Estimates, from a fitted model

ML-estimated bandgap [electron volts]:
BaS<sub>4</sub>Tm<sub>2</sub> = 2.87
Br<sub>2</sub>H<sub>4</sub>MnS<sub>2</sub> (C2/m) = 3.89
KLaSnS4 = 2.73
CsMgI3 = 4.77
GeHg<sub>2</sub>S<sub>4</sub> = 2.18
RbIn<sub>0.3</sub>W<sub>1.7</sub>O<sub>6</sub> = 3.47
Sr<sub>0.01</sub>Li<sub>2</sub>Sn<sub>0.99</sub>S<sub>3</sub> = 3.05
Cu0.42Bi2Se2.88Ce0.12 = 0.60
TbNb<sub>0.8</sub>Ta<sub>0.2</sub>O<sub>4</sub> = 4.51
Ca3Si2O5F4 = 8.00
NaGaGeSe4 = 2.46
AgS<sub>3</sub>ScSr (Cmcm) = 2.30
La0.2Pr0.8Bi2BrO4 = 2.17
AlDy<sub>2</sub>O<sub>7</sub>Sb = 5.14
MgN<sub>2</sub>H<sub>6</sub>Br<sub>0.2</sub>Cl<sub>1.8</sub> (Imma) = 6.23
Ag<sub>4</sub>OS = 1.09
Ag<sub>2</sub>GeS<sub>3</sub>TeZn = 1.88
Yb2Se4SO14 = 3.64
BaO<sub>11</sub>P<sub>2</sub>Sb<sub>2</sub> = 4.08
Cu<sub>2</sub>RbSbSe<sub>4</sub> = 1.28
Mg0.06Tl6Zn0.94Te4 = 0.73
Zr<sub>1.67</sub>Ta<sub>0.33</sub>N<sub>3.03</sub>O<sub>0.12</sub> = 1.73
Cd<sub>2</sub>F<sub>2</sub>Mg<sub>5</sub>O<sub>22</sub>Si<sub>8</sub> = 6.51
Nd0.5Eu0.5CuO2 = 2.25